- Mg6Al14Te6Au7 [Cmc2_1]: ML-r2SCAN shear modulus 28.5 GPa